Estimates, from a fitted model

For each compound: ML-estimated band gap [eV]; ML-estimated linear thermal expansion coefficient [10⁻⁶/K]; ML-estimated volume per atom V₀ [Å^3]; ML-estimated thermal conductivity [W/(cm K)]
Dy0.99Nd0.01ZnPO: 2.06 10.1 16.7 0.036
BiOCl0.2Br0.8: 2.77 21.3 20 0.009
rhombohedral ZnSO3 (space group R-3, rhombohedral): 5.42 13.2 12.8 0.024
InSbSSe2: 1.36 14.4 25 0.0076
Mg1.92Zn0.08GeSe4: 2.06 12.0 24 0.014
Sr2Ge0.59Si0.41: 0.95 17.2 34 0.0074
Nd3.6Gd0.4GaSbS9: 2.21 12.1 23 0.0073
Ba1.724H2.447Cl0.95F0.05: 3.22 20.1 21 0.018
Sn(GeO3)2: 4.11 4.9 10.6 0.29
MgFeMo2.96W0.04O8: 1.04 7.4 10.9 0.049
cesium rubidium barium bromide (Cs0.9Rb0.1BaBr3): 6.36 38.8 40 0.0055
Ca2PZnO6: 5.71 10.7 11.6 0.025
hexagonal Si0.1Al0.9Se (space group P-6m2, hexagonal): 2.46 12.4 24 0.033
zinc mercury selenide (Zn0.6Hg0.4Se): 1.00 6.3 25 0.011
Sr2ZnTe0.98S0.02O6: 4.18 11.6 12.5 0.025
Ag2MgSn0.22Ge0.78S4: 2.56 5.7 22 0.0061